Q: What does ML-HSE06 give for BaPb₂(CO₃)₂F₂ (R3̄m)?
A: The predicted E_gap is 5.32 eV.

Task: estimate the ML-evGW0 result for C₂₈H₂₄N₂O₂S (C2).
Answer: predicted E_gap 5.25 eV